All results below come from a machine-learned surrogate that estimates what the named method would give; none is a calculation or measurement. Some random noise has been added.

For the relaxed film-substrate work of separation for Ir (001)/NaF (001) (rock salt structure) with 9.6e14 atoms/cm² of phosphorus between film and substrate (remark: this method failed a lab check: a work of adhesion's change between two substrates), the estimated r²SCAN+rVV10 value is 0.3 J m⁻².
The predicted interface segregation energy (lowest-energy interface site minus semiconductor bulk site) for the indium-on-Si substitution placed at the ErSb-on-SiGe (110) interface (remark: an idealized interface), using estimated r2SCAN, is -1.7 eV.
Within the estimated r²SCAN+rVV10 approximation, the impurity-modified work of separation for the Re (0001)/Ta-terminated Ta2B (001) (CuAl2 structure) junction incorporating an amount of hydrogen equivalent to 3/4 ML (remark: this method has passed no lab check, and failed one on pairs that react) takes the value 4.2 J m⁻².
Estimated HSE06 complex binding energy for neutral defects (energy cost of separating the pair) for a pair made of a sulfur-for-arsenic substitution and interstitial boron (S_{As}–B_{i}) in zinc-blende gallium arsenide (F-43m): about 1.42 eV.
Turning to Mg on Ce's site next to interstitial Mo in ceria (CeO2) (Fm-3m), the estimated HSE06 pair binding energy for neutral defects (energy released on pairing) amounts to 3.72 eV.
[estimated HSE06] The overall cluster binding energy (all species neutral, positive when more stable than the fully separated parts) for the dopant-decorated vacancy BiTe2V in diamond-cubic germanium (#227) is about 6.1 eV.
The predicted defect binding energy (pair and separate parts all uncharged, positive means bound) for the first-neighbour pair formed by nitrogen on the S sublattice and one phosphorus atom in place of a host W atom in 1L WS2, using estimated HSE06, is 0.9 eV.
We report the estimated HSE06 binding energy of the complex (neutral pair from neutral constituents, positive if bound) for the complex formed by interstitial H and a Sc self-interstitial in cubic Sc2O3 (Ia-3) as 1.4 eV.
For selenium at a site normally held by Si at the Si (001) face beneath a layer of Mo2B (remark: an idealized interface), the best-site segregation energy at the estimated r2SCAN level of theory is about -1.9 eV.
The sequential binding energy (energy with which the preformed neutral cluster holds one further neutral interstitial) for hydrogen at an interstitial site held at a complex of one vacancy and one Al on adjoining lattice sites in Si, according to estimated HSE06, is about 2.4 eV.
Using estimated HSE06, we find that the complex binding energy (neutral defects, energy cost of separating the pair) for a Sb–Ta defect pair (SbO–TaLa) in A-La2O3 is about 3.9 eV.
The predicted relaxed work of adhesion for Mo2C (101) (ζ-Fe2N structure) coated with Mo (110), with an amount of boron equivalent to 0.92 ML at the boundary (remark: this method has passed no lab check, and failed one on pairs that react), using estimated r²SCAN+rVV10, is 5.2 J m⁻².
Property: binding energy of the complex (neutral defects, positive = bound); system: a Cr_{Zr}-Pd_{Zr} pair in ZrHfO4 (Pc, monoclinic, ordered alloy); estimated HSE06 value: 1.2 eV.
The minimum segregation energy (interface minus semiconductor interior, at the most favourable site) that estimated r2SCAN assigns to substitutional tin on the Ge site located at the Ge (111)/CoSi2 boundary (remark: an idealized interface) is about -0.3 eV.
Within estimated HSE06, the binding energy (positive if they attract) (between neutral defects) for the V_Al–Co_Al center in corundum (Al2O3) comes to 0.9 eV.
The estimated r2SCAN interfacial work of separation (both surfaces relaxed, impurity retained by the one that binds it more strongly) for Ga (010) in contact with WSi2 (101) (molybdenum disilicide structure) across an interface containing 3/4 ML of sulfur (remark: not checked against measurements) is 0.53 J m⁻².
